| formula | space group | method | cohesive energy with spin-orbit coupling [eV/atom] |
|---|---|---|---|
| orthorhombic Pt3Sn2Ta3 | Immm, orthorhombic | ML-r2SCAN meta-GGA | 6.0 |
| tetragonal Sn2NaBr5 | I4/mcm, tetragonal | ML-r²SCAN+rVV10 | 2.8 |
| monoclinic RuCa2 | C2/m, monoclinic | ML-r²SCAN+rVV10 | 3.6 |
| trigonal IrRb2F6 | P-3m1, trigonal | ML-r2SCAN meta-GGA | 3.9 |
| orthorhombic Pt6Pd2Hf | Immm, orthorhombic | ML-r2SCAN meta-GGA | 5.5 |
| monoclinic W2Cu12Zn9Be12O45 | P21, monoclinic | ML-r2SCAN meta-GGA | 4.8 |
| tetragonal W2HgNb2Zr5 | I-4m2, tetragonal | ML-r2SCAN meta-GGA | 5.6 |
| triclinic MoTa7SnLa7O32 | P1, triclinic | ML-r2SCAN meta-GGA | 7.0 |
| trigonal Ta3SeI4Br3 | P3m1, trigonal | ML-r²SCAN+rVV10 | 4.0 |
| YPt2SnSi | P4/nmm | ML-r2SCAN meta-GGA | 5.5 |
| tetragonal InAg4Ca2Si3 | P-4m2, tetragonal | ML-r2SCAN meta-GGA | 3.4 |
| trigonal Pt4Cu3Fe2Nb3 | P3m1, trigonal | ML-r2SCAN meta-GGA | 5.4 |
| orthorhombic In3Au4Ag4 | Immm, orthorhombic | ML-r2SCAN meta-GGA | 3.1 |
| monoclinic Ag2PtBa8 | C2/m, monoclinic | ML-r2SCAN meta-GGA | 2.8 |
| Ba2YCoO6 | I4/mmm | ML-r2SCAN meta-GGA | 5.5 |
| tetragonal Pt3TiZn2Ge4 | P-4m2, tetragonal | ML-r2SCAN meta-GGA | 4.2 |
| orthorhombic AuPd2Zn3Sc2La3 | Imm2, orthorhombic | ML-r2SCAN meta-GGA | 3.9 |
| MgNi6Ga5 | Cmmm | ML-r2SCAN meta-GGA | 3.9 |
| tetragonal MgTlNaF6 | P4/m, tetragonal | ML-r2SCAN meta-GGA | 3.9 |
| monoclinic Ga2Sn12GePt3Au4 | C2/m, monoclinic | ML-r2SCAN meta-GGA | 3.6 |
| hexagonal Hf3Y10Te3 | P-62m, hexagonal | ML-r2SCAN meta-GGA | 4.6 |
| orthorhombic Mg2ZnSr | Cmcm, orthorhombic | ML-r2SCAN meta-GGA | 1.9 |
| RuAuZn2 | P4/mmm | ML-r2SCAN meta-GGA | 3.3 |
| orthorhombic MoVTa14 | Cmmm, orthorhombic | ML-r2SCAN meta-GGA | 7.2 |
| monoclinic Cu5SnO10Ga2 | C2/c, monoclinic | ML-r2SCAN meta-GGA | 4.4 |
| tetragonal Al4Pt3IrBa2 | P-4m2, tetragonal | ML-r2SCAN meta-GGA | 4.9 |
| monoclinic IrAg3I6 | P21/c, monoclinic | ML-r2SCAN meta-GGA | 2.3 |
| Li3Tb3In8Au5 | R-3 | ML-r2SCAN meta-GGA | 3.4 |
| rhombohedral ZrRhS2 | R-3m, rhombohedral | ML-r2SCAN meta-GGA | 5.4 |
| cubic Bi3Cd4 | I-43d, cubic | ML-r²SCAN+rVV10 | 1.7 |
| Gd2AgCr | Fm-3m | ML-r2SCAN meta-GGA | 3.6 |
| tetragonal AlIrNiTi | I-4m2, tetragonal | ML-r2SCAN meta-GGA | 5.7 |